Rough figures, taken from calculations and perturbed at random

Q: What does approximate HSE06 give for substitutional Be on the Al sublattice next to a Ga atom occupying an Al site in 2H-AlN?
A: The complex binding energy with E_F at the valence band's top is 0.47 eV.

Task: estimate the approximate HSE06 result for a Ni atom at an interstitial site beside S on the Si site in Si-I.
Answer: pair binding energy (S_Si(+1) + Ni_i(0) → S_Si–Ni_i(+1)) 0.06 eV

Q: What does approximate HSE06 give for the N_C substitutional defect and O at a site normally held by C side by side in 3C-SiC?
A: The binding energy for all-neutral constituents is -0.43 eV.

Task: estimate the approximate HSE06 result for the nearest-neighbour pair of the V_O defect and F substituting for O in β-Ga2O3.
Answer: binding energy of the neutral pair 1 eV